crystal	symmetry	system	method	remark	result
Al0.6875Ga0.3125As/Si0.96875Ge0.03125 on Si0.5Ge0.5(001)	-	-	ML-HSE06 + spin-orbit coupling	this method failed a lab check	conduction band step from the first layer to the second layer -0.60 eV
Fe₅Pt₇(001) slab	P4/mmm, No. 123	-	ML-r²SCAN	-	surface energy 2.04 J/m^2
ordered SnSe₀.₅S₀.₅	Pmc2₁, No. 26	point defect S_Sn, in the growth regime where the defect forms most readily	ML-r2SCAN+rVV10 with HSE06 band edges	further charges may be stable	formation energy with the Fermi level at midgap 1.89 eV
Bi2SbAs3S7	R3m	Br on S's site, in the growth that favours it most	ML-r2SCAN+rVV10 with HSE06 band edges	further charges may be stable	formation energy with the Fermi level at midgap 0.47 eV
FrReO₄	I4₁/a, No. 88	temperature: 300	ML-r2SCAN+rVV10	-	isotope-pure κ_ph at room temperature, averaged over directions (BTE, r2SCAN) 0.73 W m⁻¹ K⁻¹
Mg6Ga4Sb5P3	P63mc	-	ML-r2SCAN+rVV10	-	effective mass of holes 0.39 m_e
YSi	Cmcm	Si migration by the vacancy mechanism, path: the easiest	ML-r2SCAN on a learned potential's paths	-	migration barrier 0.87 eV
cubic LaAlO₃ (110)/orthorhombic LaFeO₃ (100) heterostructure	-	-	ML-r2SCAN+rVV10 with HSE06 band edges	-	valence band step from the substrate to the film -0.64 eV
NbVO₅	P2₁/c, No. 14	point defect v_Nb, in the growth regime where the defect forms most readily	ML-r2SCAN with HSE06 band edges	further charges may be stable	formation energy with the Fermi level at midgap 6.39 eV
CuCrGeS₄	Imma, No. 74	point defect Mn_Ge, in the growth regime where the defect forms most readily	ML-r2SCAN with HSE06 band edges	further charges may be stable	formation energy with the Fermi level at midgap 0.06 eV
LiRh(SO₄)₂(010) slab	C2/m, No. 12	from the bulk band edges	ML-HSE06	-	ionization energy 8.54 eV
rhombohedral Al₆Ge₅ (11-20)/zircon-type HfSiO₄ (100) heterostructure	-	-	ML-r2SCAN+rVV10 with HSE06 band edges	-	valence band step from the substrate to the film 5.09 eV